Estimates for ideal, clean interfaces

Formula, Functional, Remark, Work of separation [J/m2]
monoclinic CuAl(001) grown on monoclinic CoGe(100), estimated r2SCAN+rVV10, -, 2.64
B2 TiRe(110) grown on cubic YH₂(111), estimated r2SCAN+rVV10, -, 2.81
fluorite-type NiSi₂(110) grown on trirutile Bi₂MgO₆(110), estimated r2SCAN+rVV10, this method failed a lab check: work of separation, 3.26
rhombohedral BaNiF₆(11-20) grown on tetragonal ScVO₄(100), estimated r2SCAN+rVV10, -, 0.37
tetragonal MoSi₂(001) grown on C15 PrMg₂(100), estimated r2SCAN+rVV10, -, 3.21
hexagonal Nb₅N₆(10-10) grown on fcc Ag(111), estimated r2SCAN+rVV10, -, 2.3
cubic YIr₂(110) grown on orthorhombic LiB₃O₅(100), estimated r2SCAN+rVV10, this method failed a lab check: work of separation, 1.58
fcc Cu(110) grown on cubic SrSe(100), estimated r2SCAN+rVV10, this method failed a lab check: work of separation, 0.99
cubic Ir(100) grown on rhombohedral NaInSe₂(10-14), estimated r2SCAN+rVV10, this method failed a lab check: work of separation, 1.98
rhombohedral Ti₂O₃(01-12) grown on CsCl-type PrHg(110), estimated r2SCAN+rVV10, -, 1.53
Ag(001)/Ta-terminated tungsten carbide-type TaN(10−11) interface, estimated r2SCAN+rVV10, "this method has passed no lab check, and failed one on pairs that react", 2.82
P-6m2 MoC(10-10) on F-43m TmNiSb(110), estimated r2SCAN+rVV10, this method failed a lab check: work of separation, 3.02